Machine-learning estimates, not calculations

According to ML-DFT-HSE06, Be on Hf's site next to interstitial F in monoclinic HfO2 in P21/c (remark: shallow levels aren't counted) has a (1−/3−) level relative to the valence band maximum of 2.35 eV.